Surrogate-model predictions

formula & symmetry & system & functional & remark & result \\
\hline
h-BN & P63/mmc & Hf on B's site next to Mg on B's site & surrogate HSE06 & shallow levels aren't counted & E(1-/2-) - E$_{VBM}$ 5.12 eV \\
HfSiO4 & I41/amd & B on Hf's site next to Sb on Hf's site & ML-estimated HSE06 & shallow levels aren't counted & E(0/2-) - E$_{VBM}$ 4.43 eV \\
rutile SnO2 & P42/mnm & Fe on Sn's site next to a vacancy of O & estimated HSE06 & shallow levels aren't counted & E(3+/2+) - E$_{VBM}$ 0.09 eV \\
monoclinic HfO2 & P21/c & Si on O's site next to a vacancy of O & estimated HSE06 & shallow levels aren't counted & E(0/1-) - E$_{VBM}$ 4.69 eV \\
hexagonal GaN & - & ($\mathrm{Cl_{N}}$–$\mathrm{Hf_{Ga}}$) defect complex & surrogate HSE06 & shallow levels aren't counted & E(3+/1+) - E$_{VBM}$ 2.39 eV \\
theta-Al$_2$O$_3$ & - & ($\mathrm{W_{Al}}$–$\mathrm{Be_{i}}$) defect complex & estimated HSE06 & shallow levels aren't counted & E(1-/2-) - E$_{VBM}$ 6.48 eV \\
wurtzite AlN & P63mc & Ba on Al's site next to C on N's site & ML-predicted HSE06 & shallow levels aren't counted & E(0/1-) - E$_{VBM}$ 1.99 eV \\
ordered Hf$_{0.5}$Zr$_{0.5}$O$_2$ & Pc, no. 7 & ($\mathrm{Ge_{Hf}}$–$\mathrm{Mg_{Zr}}$) defect complex, alloy with ordered site occupancy & ML-predicted HSE06 & shallow levels aren't counted & E(2-/4-) - E$_{VBM}$ 4.5 eV \\
beta-Si$_3$N$_4$ & P6$_3$/m, no. 176 & ($\mathrm{Li_{Si}}$–$\mathrm{S_{N}}$) defect complex & ML-HSE06 & shallow levels aren't counted & E(1-/2-) - E$_{VBM}$ 2.04 eV \\
quartz (SiO$_2$) & P3$_2$21, no. 154 & ($\mathrm{As_{Si}}$–$\mathrm{K_{Si}}$) defect complex & ML-HSE06 & shallow levels aren't counted & E(1-/2-) - E$_{VBM}$ 3.02 eV \\
monoclinic ZrO$_2$ & - & ($\mathrm{Mo_{Zr}}$–$\mathrm{H_{i}}$) defect complex & surrogate HSE06 & shallow levels aren't counted & E(1+/1-) - E$_{VBM}$ 3.95 eV \\
zincblende GaAs & F$\bar{4}$3m, no. 216 & ($\mathrm{Mg_{Ga}}$–$\mathrm{Nb_{Ga}}$) defect complex & surrogate HSE06 & shallow levels aren't counted & E(0/1-) - E$_{VBM}$ 1.01 eV \\